# Machine-learning estimates for known or invented materials (not first-principles results)

With ML-r²SCAN+rVV10 with HSE06 band edges, we obtain for cubic BAs(110)/cubic KMgF₃(110), lattice match 2 a VBO (film − the substrate) of 6.45 eV. With ML-r²SCAN+rVV10 with HSE06 band edges, we obtain for orthorhombic SrBi₂Ta₂O₉(100)/orthorhombic Rb₂PtS₂(001) a VBO (film − the substrate) of -3.18 eV. Calculations on rhombohedral KLaTe₂(112̄0)/rhombohedral AlF₃(011̄2) with ML-r²SCAN+rVV10 with HSE06 band edges yield a VBO (film − the substrate) of 6.53 eV. Calculations on tetragonal SrO₂(001)/tetragonal MgGeP₂(001), lattice match 2 with ML-r²SCAN+rVV10 with HSE06 band edges yield a VBO (film − the substrate) of -0.95 eV. Calculations on hexagonal BeO(101̄0)/monoclinic Ba₂Bi₂O₅(100) with ML-r²SCAN+rVV10 with HSE06 band edges yield a VBO (film − the substrate) of -1.92 eV. With ML-r²SCAN+rVV10 with HSE06 band edges, we obtain for cubic SiC₂N₄(100)/orthorhombic BaCu₂Se₂(001) a VBO (film − the substrate) of -2.14 eV. Calculations on cubic ZnTe(110)/orthorhombic LaLuO₃(001), lattice match 2 with ML-r²SCAN+rVV10 with HSE06 band edges yield a VBO (film − the substrate) of 1.89 eV. Calculations on F-43m GaP(111)B on P63mc GaN(11-20) with ML-r²SCAN+rVV10 with HSE06 band edges yield a VBO (film − the substrate) of 0.76 eV. With ML-r²SCAN+rVV10 with HSE06 band edges, we obtain for P63mc GaN(11-20) on I4/mmm Ca4As2O(001) a VBO (film − the substrate) of -1.55 eV. With ML-r²SCAN+rVV10 with HSE06 band edges, we obtain for cubic GaAs(110)/monoclinic ScAl₃N₄(010) [wurtzite (11-20)], lattice match 2 a VBO (film − the substrate) of 2.07 eV. Calculations on orthorhombic Rb₂P₃(001)/cubic Lu₂O₃(100) with ML-r²SCAN+rVV10 with HSE06 band edges yield a VBO (film − the substrate) of 3.39 eV. With ML-r²SCAN+rVV10 with HSE06 band edges, we obtain for trigonal Te(101̄0)/trigonal SiO₂(011̄1) a VBO (film − the substrate) of 4.22 eV. With ML-r²SCAN+rVV10 with HSE06 band edges, we obtain for Fmmm Cs2P3(111) on F-43m CuBr(110) a VBO (film − the substrate) of 1.22 eV. With ML-r²SCAN+rVV10 with HSE06 band edges, we obtain for cubic BN(110)/tetragonal AgYTe₂(001) a VBO (film − the substrate) of -2.93 eV. With ML-r²SCAN+rVV10 with HSE06 band edges, we obtain for cubic RbBr(100)/cubic Cs₂PtCl₆(100) a VBO (film − the substrate) of 0.03 eV. With ML-r²SCAN+rVV10 with HSE06 band edges, we obtain for Pnma Ca2Sn(001) on P-4m2 AlGaAs2(100) [zincblende (110)] a VBO (film − the substrate) of 1.01 eV. Calculations on cubic Ar(110)/trigonal SrSb₂O₆(112̄0) with ML-r²SCAN+rVV10 with HSE06 band edges yield a VBO (film − the substrate) of -2.27 eV. Calculations on trigonal GeO₂(101̄1)/cubic CdS(110) with ML-r²SCAN+rVV10 with HSE06 band edges yield a VBO (film − the substrate) of -2.29 eV. Calculations on P4/nmm BiOCl(001) on C2/m Al2O3(100) with ML-r²SCAN+rVV10 with HSE06 band edges yield a VBO (film − the substrate) of -0.61 eV. With ML-r²SCAN+rVV10 with HSE06 band edges, we obtain for Fm-3m NaI(100) on Fm-3m BaF2(110) a VBO (film − the substrate) of 3.81 eV. Calculations on cubic CaF₂(110)/cubic ZnS(100) with ML-r²SCAN+rVV10 with HSE06 band edges yield a VBO (film − the substrate) of -4.27 eV. With ML-r²SCAN+rVV10 with HSE06 band edges, we obtain for cubic CuBr(110)/hexagonal WSe₂(0001) a VBO (film − the substrate) of -0.58 eV. Calculations on Cmc21 Cs2S3(110) on R-3m LaOF(01-12) with ML-r²SCAN+rVV10 with HSE06 band edges yield a VBO (film − the substrate) of 2.27 eV. Calculations on monoclinic SrSiO₃(101̄)/tetragonal Ca₄Sb₂O(001) with ML-r²SCAN+rVV10 with HSE06 band edges yield a VBO (film − the substrate) of -4.81 eV. With ML-r²SCAN+rVV10 with HSE06 band edges, we obtain for Fm-3m LiBr(100) on Fm-3m AgBr(100) a VBO (film − the substrate) of -1.31 eV. With ML-r²SCAN+rVV10 with HSE06 band edges, we obtain for rhombohedral ZnPdF₆(0001)/hexagonal AgAlO₂(112̄0) a VBO (film − the substrate) of -2.47 eV. With ML-r²SCAN+rVV10 with HSE06 band edges, we obtain for cubic Ca₃PN(100)/cubic Ge(111), lattice match 2 a VBO (film − the substrate) of -0.40 eV. With ML-r²SCAN+rVV10 with HSE06 band edges, we obtain for tetragonal NdSF(001)/tetragonal ZnGa₂Te₄(001), lattice match 2 (remark: 4f levels left out) a VBO (film − the substrate) of -1.83 eV. With ML-r²SCAN+rVV10 with HSE06 band edges, we obtain for cubic Si(110)/cubic BaSnO₃(110) a VBO (film − the substrate) of 2.84 eV. Calculations on orthorhombic YF₃(010)/orthorhombic Y₃TaO₇(100) with ML-r²SCAN+rVV10 with HSE06 band edges yield a VBO (film − the substrate) of -3.85 eV. Calculations on tetragonal AcOCl(001)/hexagonal MoTe₂(0001), lattice match 2 with ML-r²SCAN+rVV10 with HSE06 band edges yield a VBO (film − the substrate) of -2.60 eV. Calculations on monoclinic V₂O₅(001)/rhombohedral KSmS₂(0001) with ML-r²SCAN+rVV10 with HSE06 band edges (remark: 4f levels left out) yield a VBO (film − the substrate) of -2.22 eV.